These calculated values have been blurred a little, so none is exact.

Method: approximate r2SCAN meta-GGA; property: E_f^vac; structure: migration of the Zr_Rh–V_Rh pair in fcc Rh (Fm3̄m); value: 1.60 eV.
Note that the approximate HSE06 hybrid DFT Eb (positive = bound) for neutral pair from neutral constituents for the As_Si–Pt_Si center in diamond cubic Si is 1.25 eV.
With exchange and correlation described by approximate r2SCAN+rVV10 with HSE06 band edges, the CBO (top layer relative to the bottom layer) for the cadmium iodide/MoSSe vdW heterojunction is 0.37 eV.
In this work, the Eb (positive = bound) for neutral pair from neutral constituents for Be on Ga's site next to Fe on Ga's site in wurtzite GaN (P63mc) at the approximate HSE06 hybrid DFT level is 0.22 eV.
According to approximate HSE06 hybrid DFT, the metastable E_CBM - E(-/2-) for the B_Si–Fᵢ center in 4H-SiC (P6₃mc) (remark: B_Si–F_i can rearrange into a lower defect) equals about 2.1 eV.
For Mg migration by the vacancy mechanism in GaAs (F-43m, zinc-blende, on Ga's site, paired with a vacancy of Ga, charge -4) (remark: The guest and the vacancy have formal charges of one sign, so they may repel, and be kept together only by the definition; In r2SCAN a form with the empty site further from the guest, or the host further rearranged, lies up to 0.2 eV below the lowest compact form; The r2SCAN search in 216 sites also met a path whose top is at only about 1.8 eV), the approximate r2SCAN meta-GGA highest transition-state energy among solute hops is about 0.90 eV.
Density functional theory with approximate r2SCAN meta-GGA puts the ΔEm ([0 1 0] direction) for migration of the Ti interstitial in ordered crystalline InGaZnO₄ (P2/m, +4 charge state) (remark: In r2SCAN a form with the displaced host atom further from the guest, or the host further rearranged, lies up to 0.9 eV below the lowest compact form) at 1.24 eV.
With the approximate HSE06 hybrid DFT functional, the E(impurity at interface) − E(impurity in bulk Si) for Cl in an interfacial interstitial site of the Si₀.₅Ge₀.₅/Si(111) heterostructure (1.95×10¹⁴ per cm²) (remark: the alloy is an ordered stand-in) works out to -0.2 eV.
What does approximate r2SCAN meta-GGA give for the interfacial interstitial energy relative to the main interface site of the Ge/Si(001) heterojunction with N on an interfacial Ge or Si site (1.69×10¹⁴ per cm²) (remark: another sort of site lies lower)? about -0.30 eV.
The table lists the approximate HSE06 hybrid DFT E(+/0) - E_VBM for C on N's site next to interstitial F in wurtzite GaN (P63mc) (remark: C_N–F_i(+1) can rearrange into a lower defect; the host may rearrange around C_N–F_i(+1); C_N–F_i can rearrange into a lower defect) as about 1.17 eV.
Method: approximate HSE06 hybrid DFT; property: E_CBM - E(2+/0); structure: the Al_Si–Si_N center in beta-Si₃N₄; value: 4.32 eV.
